crystal	space group	method	result
C14H8Cl16Am2Te2	P3	ML-r2SCAN + SOC	coefficient α of the SOC-induced valence-band spin splitting 0.120 eV Å
B2Al3	P-3m1	ML-r2SCAN meta-GGA	resistivity–mean free path product along the best axis 10 ×10⁻¹⁶ Ω m²
NbRhSe5	Cmcm	ML-HSE06 hybrid DFT	predicted band gap in the presence of spin-orbit coupling 0.0 eV
Mg5CuZn2	I4/mcm	ML-r2SCAN meta-GGA	reflectance at 450 nm 85 %
Ga4Ge3SiSe4	R-3m	ML-r2SCAN meta-GGA	mass per unit volume 4.7 g/cc
Gd(AsO3)3	P21/c	ML-r2SCAN+rVV10	elastic modulus c13 31 GPa
Fe2WMo	F-43m	ML-r2SCAN meta-GGA	cohesive energy per atom 5.6 eV/atom
CaMg2MoN4	Pmn21	ML-r2SCAN meta-GGA	slope of E_g versus pressure 21 meV/GPa
Ta2CuIn	P4/nmm	ML-r2SCAN meta-GGA	volume 18 Å³ per atom
La2O3	P-3m1	ML-r2SCAN meta-GGA	specific isochoric heat capacity c_v at T = 298 K 0.33 J/(g K)
Sn4GePbS6	P-6m2	ML-r2SCAN meta-GGA	hole effective mass in the ab plane 0.4 m0
interface of InAs0.625P0.375 with GaAs0.1875Sb0.8125 on a (001) In0.75Al0.25As substrate	-	ML-HSE06 + SOC	predicted band gap of InAs0.625P0.375 0.7 eV
Sc3Zr2Al3	P63/mcm	ML-r2SCAN+rVV10	cohesive energy per atom 4.8 eV/atom
CsRb2P	Pmmn	ML-r2SCAN+rVV10 shifted to the HSE06 gap	zero-frequency electronic refractive index 2.5
Ca5Pb9CdSi9O33	P-6	ML-r2SCAN+U	hole effective mass in the ab plane 8 m0
BaAgIrF6	P312	ML-r2SCAN + SOC	valence-band spin splitting Δ_v 51.7 meV